| Crystal | Space group | System | Method | Remark | Result |
|---|---|---|---|---|---|
| NiSi3P4 | I-42m | - | ML-r2SCAN+rVV10, quasi-harmonic to first order | - | direction-averaged linear expansion coefficient αL(300 K) computed with the r2SCAN functional 5 10⁻⁶/K |
| Bi(0001) deposited on B-type pentoxide-type Ta2O5(111) | - | - | ML-r2SCAN+rVV10 | this method failed a lab check | ideal work of separation (W_sep) 0.3 J m⁻² |
| ZnCo2O4 | P2/m | - | ML-r2SCAN, quasi-harmonic to first order | - | direction-averaged linear expansion coefficient αL(300 K) computed with the r2SCAN functional 10 10⁻⁶/K |
| Hf2ZnC | R3m | (0001) surface | ML-r2SCAN meta-GGA | - | work function 4.5 eV |
| In3PS3 | Pmn21 | I on S's site, in the growth that favours it most | ML-r2SCAN with HSE06 band edges | further charges may be stable | ΔHf (EF = E_VBM + Eg/2) 0.4 eV |
| Ba4ZrO6 | R-3c | - | ML-r2SCAN meta-GGA | - | average LTC at room temperature excluding isotope scattering, from r2SCAN Boltzmann transport calculations 2.1 W m⁻¹ K⁻¹ |
| interface of InGaAs (In fraction 0.375) with In0.4375Al0.5Ga0.0625As, strained to AlP0.75Sb0.25 (001) | - | - | ML-HSE06 with spin–orbit coupling | this method failed a lab check | valence band offset Ev(first layer) − Ev(second layer) 0.3 eV |
| Y2NiAs | Pmc2_1 | - | ML-r2SCAN meta-GGA | - | rigidity modulus 47 GPa |
| BaSc2(N2O7)2 | P-1 | - | ML-r2SCAN meta-GGA | - | high-frequency dielectric constant ε∞ 2.7 |
| Rh2TiZn | Fm-3m | - | ML-r2SCAN meta-GGA | - | predicted bandgap 0.0 eV |
| a-Ta0.61Ba0.15Ga0.13Ge0.11O2.09 | - | - | ML-r2SCAN+rVV10 | a learned potential made the glass | E_form -2.9 eV/atom |
| film of crystalline Mo3Ti on amorphous HfO2, interfacial oxygen 7 nm⁻² | - | - | ML-r2SCAN meta-GGA | a learned potential made the glass; this method failed a lab check | effective workfunction Φ_eff 4.2 eV |